Surrogate-model predictions

TlInS2 (0001) [P6_3/mmc]/SnS (100) [Pnma] junction
functional: ML-r²SCAN+rVV10
interfacial work of separation: 0.26 J/m2

LaCd (111) [Pm-3m]/ZrIr3 (110) [Pm-3m] junction
functional: ML-r²SCAN+rVV10
interfacial work of separation: 3.96 J/m2

LaAlO3 (110) [Pm-3m]/Ga2O3 (01-12) [R-3c] junction
functional: ML-r²SCAN+rVV10
interfacial work of separation: 1.43 J/m2

WSi2 (001) [I4/mmm]/Au (100) [Fm-3m] junction
functional: ML-r²SCAN+rVV10
interfacial work of separation: 2.9 J/m2

ZrO2 (110) [Pca2_1]/Bi4Ge3O12 (110) [I-43d] junction
functional: ML-r²SCAN+rVV10
interfacial work of separation: 1.79 J/m2

NiMnSb (110) [F-43m]/YGe (111) [Cmcm] junction
functional: ML-r²SCAN+rVV10
interfacial work of separation: 1.9 J/m2

Pm-3m ZrRh3(110) on Fm-3m Th(110)
functional: ML-r²SCAN+rVV10
interfacial work of separation: 4.96 J/m2

NbGe2 (10-10) [P6_222]/Nb5Se4 (100) [I4/m] junction
functional: ML-r²SCAN+rVV10
interfacial work of separation: 1.28 J/m2

VC (110)–K (110) interface
functional: ML-r²SCAN+rVV10
remark: this method has passed no lab check, and failed one on pairs that react
interfacial work of separation: 1.33 J/m2

I4/mmm Pt2Si(100) on Fm-3m HgF2(100)
functional: ML-r²SCAN+rVV10
remark: this method failed a lab check: work of separation
interfacial work of separation: 2.14 J/m2

Ge2Sb2Te5 (0001) [P-3m1]/SrMg2N2 (0001) [P-3m1] junction
functional: ML-r²SCAN+rVV10
interfacial work of separation: 0.51 J/m2

Fm-3m DyH2(110) on P63/mmc Ti2AlC(0001)
functional: ML-r²SCAN+rVV10
interfacial work of separation: 2.26 J/m2

Ta (110) [Im-3m]/SiO2 (101) [I-42d] junction
functional: ML-r²SCAN+rVV10
remark: this method failed a lab check: work of separation
interfacial work of separation: 2.67 J/m2

VRh3 (100) [Pm-3m]/Li2CN2 (101) [I4/mmm] junction
functional: ML-r²SCAN+rVV10
remark: this method failed a lab check: work of separation
interfacial work of separation: 0.78 J/m2

NbAs (001) [I4_1md]/Lu (0001) [P6_3/mmc] junction
functional: ML-r²SCAN+rVV10
interfacial work of separation: 4.02 J/m2

MoTe2 (001) [P2_1/m]/Cs2PbCl6 (111) [Fm-3m] junction
functional: ML-r²SCAN+rVV10
remark: this method failed a lab check: work of separation
interfacial work of separation: 0.24 J/m2

GeS2 (001) [P2_1/c]/CeO2 (111) [Fm-3m] junction
functional: ML-r²SCAN+rVV10
interfacial work of separation: 0.34 J/m2

PaAs2 (001) [P4/nmm]/YAg (100) [Pm-3m] junction
functional: ML-r²SCAN+rVV10
interfacial work of separation: 2.19 J/m2

RbCl (100) [Fm-3m]/La2SiO5 (010) [P2_1/c] junction
functional: ML-r²SCAN+rVV10
interfacial work of separation: 0.49 J/m2

HfGe2 (021) [Cmcm]/SrTiO3 (110) [Pm-3m] junction
functional: ML-r²SCAN+rVV10
remark: this method failed a lab check: work of separation
interfacial work of separation: 1.18 J/m2

Cu3Au (100) [Pm-3m]/Ag (110) [Fm-3m] junction
functional: ML-r²SCAN+rVV10
interfacial work of separation: 2.56 J/m2

AlN (10−10)–Sr (001) interface
functional: ML-r²SCAN+rVV10
remark: this method failed its lab check
interfacial work of separation: 1.42 J/m2

FeCo (110) [Pm-3m]/BaSiF6 (10-10) [R-3m] junction
functional: ML-r²SCAN+rVV10
remark: this method failed a lab check: work of separation
interfacial work of separation: 0.37 J/m2

Ag (111) [Fm-3m]/NiSi (001) [Pnma] junction
functional: ML-r²SCAN+rVV10
interfacial work of separation: 2.26 J/m2

C2/m NbAs2(001) on Fm-3m La(111)
functional: ML-r²SCAN+rVV10
interfacial work of separation: 3.68 J/m2

Y2C3 (110) [I-43d]/CuInSe2 (110) [I-42d] junction
functional: ML-r²SCAN+rVV10
remark: this method failed a lab check: work of separation
interfacial work of separation: 2 J/m2

VH2 (111) [Fm-3m]/CoGe (001) [C2/m] junction
functional: ML-r²SCAN+rVV10
interfacial work of separation: 2.93 J/m2

Ti3SiC2 (0001) [P6_3/mmc]/AlAs (111)B [F-43m] junction
functional: ML-r²SCAN+rVV10
remark: this method failed a lab check: work of separation
interfacial work of separation: 3.55 J/m2

NiSb (10-10) [P6_3/mmc]/TlInSe2 (211) [I4/mcm] junction
functional: ML-r²SCAN+rVV10
remark: this method failed a lab check: work of separation
interfacial work of separation: 0.6 J/m2

WP2 (010) [Cmc2_1]/W5Si3 (100) [I4/mcm] junction
functional: ML-r²SCAN+rVV10
interfacial work of separation: 2.33 J/m2

Cr3C2 (001) [Pnma]/ZnSiAs2 (100) [I-42d] junction
functional: ML-r²SCAN+rVV10
remark: this method failed a lab check: work of separation
interfacial work of separation: 2.28 J/m2

Cmcm ZrGe2(010) on P-6m2 MoC(10-10)
functional: ML-r²SCAN+rVV10
interfacial work of separation: 3.64 J/m2